# Learned estimates of DFT results for materials that may not exist (not calculations)

crystal	space group	system	method	remark	result
Zr(101̄0)/La₂O₂Se(0001) interface	-	-	ML-r2SCAN+rVV10 with HSE06 band edges	this method failed a lab check	n-type Schottky barrier height 0.65 eV
Mg₂B₂₄C	P4̄n2, tetragonal	substitutional P on the C site, optimal growth conditions for forming the defect	ML-r2SCAN with HSE06 band edges	further charges may be stable	defect formation energy E^f for a mid-gap Fermi level 1.47 eV
LaSc₃O₆	P2₁2₁2₁, orthorhombic	O self-interstitial, optimal growth conditions for forming the defect	ML-r2SCAN with HSE06 band edges	further charges may be stable	defect formation energy E^f for a mid-gap Fermi level 0.89 eV
Hf₄In₃	P6₃/m, hexagonal	(0001) slab	ML-r²SCAN	-	r2SCAN-calculated fluorine adsorption energy ΔE_F -2.94 eV
In₀.₅₆₂₅Ga₀.₄₃₇₅As₀.₁₂₅P₀.₈₇₅/In₀.₅Ga₀.₅P, coherently strained to (110)-oriented GaAs	-	-	ML-HSE06+SOC	this method failed a lab check	valence band offset (first layer relative to the second layer) 0.14 eV
ZnO(101̄0)/ZrSi₂ interface	-	-	ML-r²SCAN	-	interfacial energy σ -1.49 J m-2
crystalline HfWN₂ in contact with a-SiO₂	-	-	ML-r²SCAN	a learned potential made the glass; this method failed a lab check	effective work function 4.56 eV
Ba3Sc2MoO9	P63/mmc	(11-20) surface	ML-RPBE	-	Ead of O using RPBE 1.82 eV
Cs2SnSe2Te	P-1	-	ML-r2SCAN+rVV10	-	effective mass (holes) 2.84 m0
Sr₄Te₂S₄I₅	I4/m, tetragonal	absolute temperature 300 K	ML-r2SCAN+rVV10	-	lattice thermal conductivity κl in the absence of isotopic disorder 0.63 W m-1 K-1
TiS₂(0001) on top of Lu(101̄1)	-	-	ML-r2SCAN+rVV10	this method failed a lab check	ideal work of separation 3.07 J m-2
Sr₃VO₆	Cmc2₁, orthorhombic	-	ML-r2SCAN+U	-	bulk modulus B0 62 GPa
melt-quenched amorphous Si₀.₅₂B₀.₃Ba₀.₁₈Ox	-	-	ML-r2SCAN+rVV10	a learned potential made the glass	gravimetric density 2.96 g/cm3
single-layer MoSSe (Se side down) contacted by Mg(101̄0)	-	-	ML-r2SCAN+rVV10	-	work of separation without relaxation 0.53 J m-2
melt-quenched amorphous Ge–As–Te–Se (41 at.% Ge, 32 at.% As, 10 at.% Te and 17 at.% Se)	-	-	ML-HSE	a learned potential made the glass	estimated Eg (without band tails) 1.49 eV
Na2AlPu3O12	C2	-	ML-r²SCAN	-	electron effective mass 5.5 m0